Within ML-r²SCAN, HfCuZn2 [Cmcm] is found to have a shear modulus of 59 GPa.
triclinic YBi<sub>7</sub>Zr<sub>6</sub>O<sub>24</sub> [P1, #1] was studied in ML-r²SCAN, where its predicted band gap equals 3.4 eV.
Within ML-r²SCAN with HSE06 band edges, Ni4B3 on O-terminated diamond(001) (remark: this method failed a lab check) is found to have an electron barrier of 3.0 eV.
Within ML-r²SCAN, triclinic MgAl<sub>2</sub>Te<sub>3</sub>Se [P1, #1] is found to have a bulk modulus of 31 GPa.
Within ML-r²SCAN with hybrid band edges, Si covered by amorphous P<sub>0.6</sub>La<sub>0.4</sub>O<sub>2.1</sub> (remark: a learned potential made the glass; this method failed a lab check) is found to have an electron barrier of 3.4 eV.
Within ML-r²SCAN+rVV10, an orthorhombic Be<sub>2</sub>SnSe<sub>4</sub>(112) slab [Pnma, #62] (from the bulk band edges) is found to have an ionization potential of 6.0 eV.
triclinic GeS [P-1, #2] was studied in ML-r²SCAN+rVV10, where its mean electron mass equals 0.4 electron masses.
Within ML-r²SCAN+rVV10 with HSE06 band edges, MoS<sub>2</sub> (0001) (P6<sub>3</sub>/mmc)/CdSe (11-20) (P6<sub>3</sub>mc) is found to have a valence offset (film less substrate) of 0.4 eV.
ZnAl3As3S [Pmn21] was studied in ML-HSEsol, where its predicted band gap equals 2.3 eV.
the 6H-SiC (000-1)/Fe<sub>3</sub>Si interface was studied in ML-r²SCAN with HSE06 band edges (remark: this method failed a lab check), where its electron barrier equals 1.0 eV.
tetragonal CuMgCdInSe<sub>4</sub> [I-4, #82] was studied in an ML model of an optimally tuned hybrid with spin-orbit coupling, where its predicted band gap equals 1.7 eV.
Within ML-HSE06 on a learned potential's paths, diffusion of interstitial Al in chalcopyrite Ga<sub>0.5</sub>Al<sub>0.5</sub>P (ion charge: 3, path: the easiest) is found to have a migration barrier of 1.3 eV.